pretty sure the ML-estimated energy gap of LaSe0.0094N0.9306 is 1.1 electron volts
pretty sure the ML-estimated bulk modulus B of La0.14Gd0.86FeAsO is 76 GPa
pretty sure the ML-estimated average volume per atom of Ti0.98Hf0.02PdGe (space group Pnma, #62) is 15.54 Å³
pretty sure the ML-estimated highest zone-center phonon frequency of C0.7365HfO0.2455 is 590 cm⁻¹
pretty sure the ML-estimated bulk modulus B of Ba2GeH2O5 is 58 GPa
pretty sure the ML-estimated average volume per atom of KCeAl4Se8 is 26.4 Å³
pretty sure the ML-estimated c lattice parameter of Gd1.6Sb0.4S3 (R-3m) is 6.10 angstroms
pretty sure the ML-estimated energy gap of Mo3Na2O15.2Se0.8Te3 is 3.4 electron volts